# Learned estimates of DFT results for real and hypothetical materials

[ML-r²SCAN+rVV10] Ni2Ge(100)/monoclinic HfZrO4(001) [ferroelectric hafnia (100)] junction (remark: this method failed a lab check): W_sep = 1.4 J/m^2